Estimated by a model fitted to DFT

formula & symmetry & case & method & remark & transition level for +2/+1 relative to the VBM [eV] \\
\hline
wurtzite GaN & P63mc & nearest-neighbour pair of the As_N substitutional defect and Na at an interstitial site & ML-estimated HSE06 & shallow levels aren't counted & 0.02 \\